# A fitted model's guesses for materials that may not exist

Within ML-r2SCAN+rVV10 with HSE06 band edges, single-layer Bi2Se3/Ga (010) (remark: this method failed a lab check) is found to have an electron barrier of -0.79 eV.

Within ML-r2SCAN with hybrid band edges, the a-Ti0.6Lu0.4O1.8–GaN interface (remark: a learned potential made the glass; this method failed a lab check) is found to have an electron barrier of 0.90 eV.

an Ir3Ru electrode on a-Al2O3 was studied in ML-DFT-r2SCAN (remark: a learned potential made the glass), where its unrelaxed work of separation equals 1.53 J/m².

VAu2 on GaN(10-10) was studied in ML-r2SCAN with HSE06 band edges (remark: this method failed a lab check), where its electron barrier equals 0.81 eV.

C4O2Cl10 (space group P212121, No. 19) was studied in ML-r2SCAN+rVV10, where its shear modulus equals 5.0 GPa.

RuSb32O47 (space group P1, No. 1) was studied in ML-DFT-r2SCAN, where its energy of formation equals -1.29 eV/atom.

Within ML-DFT-r2SCAN, amorphous Ag74Ba26 oxynitride with 85% N (remark: a learned potential made the glass) is found to have a static dielectric constant of 18.5.

the In0.5Ga0.5P/In0.5625Ga0.4375As0.375P0.625 heterojunction (substrate: GaP(110)) was studied in ML-HSE06 with spin–orbit coupling (remark: this method failed a lab check), where its electron barrier from the first layer into the second equals -0.16 eV.

Within ML-r2SCAN+rVV10, Fm-3m LaS(100) on I-4 Cu2ZnGeTe4(001) (remark: this method failed a lab check) is found to have a work of separation of 1.60 J/m².

Mn vacancy diffusion in YbZrMn6 intermetallic (space group P1, No. 1) (path: the easiest) was studied in ML-r2SCAN on a learned potential's paths, where its migration barrier equals 0.79 eV.

CrNbF6 (space group P-1) was studied in ML-r2SCAN+U, where its hole mass equals 9.2 m_e.

Within ML-r2SCAN+rVV10, a-In20Te67S13 (at.%) (remark: a learned potential made the glass) is found to have a density of 5.53 g/cm³.

Within ML-DFT-r2SCAN, amorphous SiO2/HfO2 with a mixed-oxide dipole layer (75% Lu, 25% Ba) (remark: a learned potential made the glass; this method failed a lab check; the HfO2 is largely crystalline) is found to have a threshold shift of -0.580 V.

La2TiGa2HgTe9 (space group Pm, No. 6) was studied in ML-r2SCAN+rVV10, where its energy of formation equals -0.90 eV/atom.

Within ML-DFT-r2SCAN, Lu2Fe4MoO12 (space group R3m) (temperature: 300) is found to have a mean lattice thermal conductivity with one isotope of each element at 300 K by the Boltzmann equation in r2SCAN of 3.23 W/(m K).

Within ML-DFT-r2SCAN, an isolated Ir solute atom in Au (gold) is found to have a heat of solution from its element of 1.30 eV.